{"formula": "orthorhombic Ni₇Se₄", "sg": "P2₁2₁2", "case": "neutral vacant Se site (Va_Se), selenium-rich environment", "xc": "ML-r2SCAN", "total moment difference (final − initial) [μB]": 0.00}
{"formula": "SbAs2", "sg": "C2/m", "case": "neutral Sb vacancy, Sb-rich", "xc": "ML-r2SCAN", "total moment difference (final − initial) [μB]": 0.00}
{"formula": "monoclinic NbP₂", "sg": "C2/m", "case": "neutral vacant P site (Va_P), phosphorus-rich environment", "xc": "ML-r2SCAN", "total moment difference (final − initial) [μB]": 0.01}
{"formula": "orthorhombic InAl₂P₃", "sg": "Cmc2₁", "case": "neutral vacant In site (Va_In), indium-rich environment", "xc": "ML-r2SCAN", "total moment difference (final − initial) [μB]": 2.93}
{"formula": "RbTa3O8", "sg": "P21/c", "case": "neutral O vacancy, O-rich", "xc": "ML-r2SCAN", "total moment difference (final − initial) [μB]": 0.00}
{"formula": "orthorhombic V₂P", "sg": "Pnma", "case": "neutral vacant P site (Va_P), phosphorus-rich environment", "xc": "ML-r2SCAN", "total moment difference (final − initial) [μB]": 0.00}
{"formula": "monoclinic Sr₅Si₈O₂₁", "sg": "C2/c", "case": "neutral vacant Sr site (Va_Sr), strontium-rich environment", "xc": "ML-r2SCAN", "total moment difference (final − initial) [μB]": 1.92}
{"formula": "tetragonal ZrNbRu₂", "sg": "P4/mmm", "case": "neutral vacant Ru site (Va_Ru), ruthenium-rich environment", "xc": "ML-r2SCAN", "total moment difference (final − initial) [μB]": -0.17}
{"formula": "tetragonal Ti₅SiB₂", "sg": "I4/mcm", "case": "neutral vacant B site (Va_B), boron-rich environment", "xc": "ML-r2SCAN", "total moment difference (final − initial) [μB]": 0.28}
{"formula": "Ru3In2B2", "sg": "Cmmm", "case": "neutral B vacancy, B-rich", "xc": "ML-r2SCAN", "total moment difference (final − initial) [μB]": 0.00}
{"formula": "orthorhombic HfGeS₃", "sg": "Pnma", "case": "neutral vacant Ge site (Va_Ge), germanium-rich environment", "xc": "ML-r2SCAN+rVV10", "total moment difference (final − initial) [μB]": 0.00}
{"formula": "tetragonal BaSrNi₃TeO₈", "sg": "P4̄2m", "case": "neutral vacant O site (Va_O), oxygen-rich environment", "xc": "ML-r2SCAN", "total moment difference (final − initial) [μB]": 0.01}
{"formula": "orthorhombic Ir₃Si", "sg": "Pnma", "case": "neutral vacant Si site (Va_Si), silicon-rich environment", "xc": "ML-r2SCAN", "total moment difference (final − initial) [μB]": 0.01}
{"formula": "tetragonal LaPtNi₃", "sg": "I4mm", "case": "neutral vacant La site (Va_La), lanthanum-rich environment", "xc": "ML-r2SCAN", "total moment difference (final − initial) [μB]": 1.20}
{"formula": "rhombohedral Ba₂Be₂HfO₆", "sg": "R3̄m", "case": "neutral vacant Be site (Va_Be), beryllium-rich environment", "xc": "ML-r2SCAN", "total moment difference (final − initial) [μB]": 1.05}
{"formula": "orthorhombic SrAg₂SnS₄", "sg": "I222", "case": "neutral vacant Sr site (Va_Sr), strontium-rich environment", "xc": "ML-r2SCAN", "total moment difference (final − initial) [μB]": 0.01}